Formula  Space group  System  Functional  Remark  (0/+1) charge transition level above the VBM [eV]
wurtzite-stannite Cu₂HgSiSe₄  -  substitutional N on the Se site  ML-r²SCAN with HSE06 band edges  further charges may be stable  0.08
Ag₂BeGeSe₄  I4̄, no. 82  Ge monovacancy  ML-hybrid DFT (HSE06)  further charges may be stable  0.62
AgScTe₂  P3̄m1, no. 164  Te self-interstitial  ML-hybrid DFT (HSE06)  further charges may be stable  0.05
LiBeP  P4/nmm, no. 129  substitutional vanadium on the Li site  ML-r²SCAN with HSE06 band edges  further charges may be stable  1.15
alumina  R3̄c, no. 167  substitutional C on the Al site  ML-r²SCAN with HSE06 band edges  further charges may be stable  4.55
indium antimonate  Cmmm, no. 65  substitutional Se on the Sb site  ML-hybrid DFT (HSE06)  further charges may be stable  2.03
(H₃O)LiSO₄  Pna2₁, no. 33  substitutional N on the O site  ML-r²SCAN with HSE06 band edges  further charges may be stable  1.85
B₂PS  P3̄m1, no. 164  substitutional O on the S site  ML-r²SCAN+rVV10 with HSE06 band edges  further charges may be stable  0.01
aluminum antimonide  -  substitutional Si on the Al site  ML-hybrid DFT (HSE06)  further charges may be stable  1.50
Y2O3  C2/m  O vacancy  ML-DD-RSH-CAM  further charges may be stable  5.19
Sr₂Bi₂O₅  P2₁/m, no. 11  O self-interstitial  ML-hybrid DFT (HSE06)  further charges may be stable  0.57
Cu2CdGeTeSe3  Cm  Mg on Cd's site  ML-r²SCAN+rVV10 with HSE06 band edges  further charges may be stable  0.01